{"compound": "solid solution of molybdenum in aluminum at a temperature of 900 K", "method": "ML-r2SCAN", "segregation free energy at grain boundaries (ΔF_seg) [eV]": -0.33}